{"compound": "a-Ag10Ge48Hf11Te31", "method": "ML-r2SCAN", "remark": "a learned potential made the glass", "static dielectric constant": 27.9}
{"compound": "amorphous Ge13Ag64S23", "method": "ML-r²SCAN+rVV10", "remark": "a learned potential made the glass", "density [g/cm³]": 7.59}
{"compound": "Sr2NbN3", "space_group": "P-1", "method": "ML-r2SCAN", "bulk modulus [GPa]": 79}
{"compound": "In3SeBr7", "space_group": "P3m1", "method": "ML-r²SCAN and r²SCAN+rVV10", "electronic permittivity": 4.30}
{"compound": "In0.625Al0.25Ga0.125As0.3125P0.6875/In0.3125Al0.6875As on Al0.25Ga0.75As(001)", "method": "ML-HSE06 + spin-orbit coupling", "remark": "this method failed a lab check", "hole barrier from the first layer into the second [eV]": -0.10}
{"compound": "Cs2NaZn2F7", "space_group": "I4/mmm", "method": "ML-r2SCAN", "hole mass [m_e]": 2.57}
{"compound": "a-B31S29Te40", "method": "ML-r²SCAN+rVV10", "remark": "a learned potential made the glass", "Young's modulus [GPa]": 22.3}
{"compound": "Al8Zn3Ga16Ag5Sn10", "space_group": "P4mm", "method": "ML-r2SCAN", "predicted band gap [eV]": 0.00}
{"compound": "Ta3NiRhPtAl3", "space_group": "P-6", "method": "ML-r2SCAN", "energy of formation [eV per atom]": -0.67}
{"compound": "1L MoSi2N4 contacted by CuZn (110)", "method": "ML-r²SCAN+rVV10 with HSE06 band edges", "remark": "this method failed a lab check", "electron barrier [eV]": 0.86}
{"compound": "cubic TiRu (100)/trigonal Si3N4 (10-10)", "method": "ML-r²SCAN+rVV10 with HSE06 band edges", "remark": "this method failed a lab check", "electron barrier [eV]": 3.58}
{"compound": "YPd3/InP (110) Schottky contact", "method": "ML-r2SCAN", "interface energy [J/m²]": 0.11}
{"compound": "a-Al0.81Y0.19O1.5", "method": "ML-r²SCAN+rVV10", "remark": "a learned potential made the glass", "density [g/cm³]": 3.60}
{"compound": "Te3Pd9Rh", "space_group": "P4/mmm", "method": "ML-r2SCAN", "predicted band gap [eV]": 0.00}
{"compound": "TiSi2 (111) [Fddd] on an orthorhombic Sr2Si (100) substrate", "method": "ML-r²SCAN+rVV10", "remark": "this method failed a lab check", "work of separation [J/m²]": 1.38}
{"compound": "Y4Ni5Ge6Ir8Pt", "space_group": "P-4m2", "method": "ML-r2SCAN", "plasma frequency [eV]": 2.61}
{"compound": "ordered Ga0.8125Al0.1875", "space_group": "C2", "method": "ML-r²SCAN, quasi-harmonic to first order", "mean linear thermal expansion at 300 K by r2SCAN [10⁻⁶/K]": 20.7}
{"compound": "MgB2 on Si(111), with segregated Ir", "method": "ML-r²SCAN with HSE06 band edges", "remark": "this method failed a lab check", "electron barrier [eV]": 0.55}
{"compound": "Sr2Ca2Ti6O13", "space_group": "Cc", "method": "ML-r²SCAN+U", "mean electron mass [electron masses]": 2.31}
{"compound": "amorphous Ge19Sb15Te50S16", "method": "ML-r²SCAN+D3", "remark": "a learned potential made the glass", "predicted gap without tail states [eV]": 1.13}
{"compound": "In2RuO5 (131) surface", "space_group": "C222", "method": "ML-r2SCAN", "surface energy [J/m²]": 1.18}
{"compound": "Ag (001)–BaWO4 (101) interface", "method": "ML-r²SCAN+rVV10 with HSE06 band edges", "electron barrier [eV]": 2.66}
{"compound": "uranyl molybdate", "space_group": "R-3", "method": "ML-r²SCAN+U", "static permittivity": 69}
{"compound": "Ag6Au5Bi (101) surface", "space_group": "P4mm", "method": "an ML model of the study of adsorption in HSE06+D4 (starting from r²SCAN+rVV10's structures)", "adsorption energy of S by HSE06+D4 [eV]": -0.62}
{"compound": "ZnLu2O4 (111) surface", "space_group": "Fd-3m", "method": "ML-r²SCAN+U+rVV10", "surface energy [J/m²]": 1.58}
{"compound": "Mg24Ag8S3O21F8", "space_group": "P21", "system": "(10-2) surface", "method": "ML-PBEsol", "ionization potential [eV]": 4.47}
{"compound": "iridium in nickel at 800 K", "method": "ML-r2SCAN", "free energy of segregation to grain boundaries [eV]": -0.21}
{"compound": "a-As22Ga2S72Te4", "method": "ML-r²SCAN+D3", "remark": "a learned potential made the glass", "formation energy [eV/atom]": 0.00}
{"compound": "rubidium hexachloroplatinate(IV)", "space_group": "Fm-3m", "system": "S_Cl, at the defect's most favorable μ limit", "method": "ML-r²SCAN+rVV10 with HSE06 band edges", "remark": "further charges may be stable", "formation energy with Fermi level in mid gap [eV]": 1.96}
{"compound": "Sr4OBr6", "space_group": "P63mc", "method": "ML-r²SCAN+rVV10", "energy of formation [eV per atom]": -2.62}
{"compound": "β-Ga2O3–β-Al0.25In0.5Ga1.25O3 heterointerface, pseudomorphic on β-Al0.25Ga1.75O3(010)", "method": "an ML model of a dielectric-dependent hybrid + spin-orbit coupling", "remark": "this method failed a lab check", "hole barrier from the first layer into the second [eV]": -0.18}
{"compound": "Cu2Be13Te14 (100) surface", "space_group": "P2221", "system": "from the bulk band edges", "method": "ML-r²SCAN+rVV10", "ionization potential [eV]": 4.59}